Machine-learning estimates for possibly hypothetical materials (not simulated directly).

Calculations on In0.3125Al0.6875P/Si0.0625Ge0.9375 on GaAs(110) with ML-HSE06+SOC (remark: this method failed a lab check) yield a conduction band discontinuity ΔEc (positive if higher in Si0.0625Ge0.9375) of -0.04 eV.
With ML-r²SCAN, we obtain for Al2HfO5 (Cmcm) (remark: without LO-TO splitting) a highest optical phonon frequency at Γ of 869 cm-1.
Calculations on BaCa2WN4 (P312) with ML-r²SCAN yield an isotope-pure κph at T = 300 K, averaged over directions (BTE, r2SCAN) of 3.21 W/(m K).
Calculations on SrHfO3/K0.5Na0.5TaO3 on SrTiO3(001) with an ML model of a dielectric-dependent hybrid+SOC (remark: this method failed a lab check) yield a valence band discontinuity ΔEv (positive if higher in SrHfO3) of -0.09 eV.
With ML-r²SCAN, we obtain for Ca6Ni2Cu (Immm) a ΔEf of -0.02 eV atom⁻¹.
Calculations on Ba3PbO (Imma) with ML-HSE yield a predicted energy band gap of 0.11 eV.
Calculations on the (1-21) surface of Al2ReBiTe8 (P-1) with ML-r²SCAN yield a surface energy γ of 0.09 J/m².
With ML-r²SCAN+rVV10, we obtain for amorphous Hf65Zr19Si11Sr5 oxide (remark: a learned potential made the glass) a mass per unit volume of 7.68 g cm⁻³.